Surrogate-model predictions

Within estimated HSE06, a single As atom replacing Al with F occupying one As site as its nearest neighbour in zinc-blende AlAs is found to have a charge-conserving binding energy for As_Al(+1) + F_As(0) → As_Al–F_As(+1) of 1.68 eV.
Mo on Zr's site next to interstitial K in monoclinic ZrO2 was studied in ML-estimated HSE06 (remark: shallow levels aren't counted), where its E(-1/-2) − E_VBM equals 5.19 eV.
Within estimated HSE06, the nearest-neighbour pair of substitutional S on the O site and Y on the Sn sublattice in cassiterite (SnO2) (remark: shallow levels aren't counted) is found to have a +6/+5 transition level relative to the CBM (downward) of 2.82 eV.
Cu on Ga's site next to P on N's site in wurtzite GaN was studied in ML-HSE06, where its fixed-charge binding energy (q = +3) equals 2.45 eV.
Within surrogate HSE06, O on Sc's site next to interstitial Co in bixbyite Sc2O3 is found to have an association energy for O_Sc(-1) + Co_i(+1) → O_Sc–Co_i(0) of 2.44 eV.
The +2 state of interstitial Zr in hexagonal La2O3 was studied in surrogate HSE06, where its long-range migration barrier equals 1.59 eV.
B on Si's site next to interstitial Cr in β-Si3N4 was studied in ML-predicted HSE06 (remark: shallow levels aren't counted), where its energy of the 0/-1 transition above the valence band top equals 4.34 eV.
The +5 state of interstitial Nb in ZrSiO4 (space group I41/amd) (zircon-type) was studied in ML-estimated r2SCAN, where its long-range migration barrier equals 1.51 eV.
Within estimated r2SCAN, the P_Zn-V_Zn pair with charge -1 in wurtzite ZnO is found to have a migration barrier of 2.8 eV.
One Be atom in place of a host Ge atom and a vacant Ge site side by side in germanium was studied in ML-predicted HSE06 (remark: shallow levels aren't counted), where its energy of the 0/-1 transition above the valence band top equals 0.08 eV.
Within ML-predicted HSE06, Se on O's site next to interstitial K in beta-Ga2O3 (space group C2/m) is found to have a binding energy with the Fermi level at the host's own trapped hole's level of -1.06 eV.
Pd in interstitial configuration, q = 0 in polar orthorhombic HfO2 was studied in surrogate r2SCAN, where its diffusion barrier equals 1.22 eV.